Formula, Symmetry, Method, Bulk modulus [GPa]
Al2CrI8, "Pca2_1, No. 29", ML-r²SCAN+U+rVV10, 9
CsV3O6(IrO3)2, "P6_3, No. 173", ML-r²SCAN+rVV10, 63
MnGeF4, "C2/c, No. 15", ML-r²SCAN+U, 32
Np3Nb4Zn4InMo4, "P3m1, No. 156", ML-r2SCAN, 132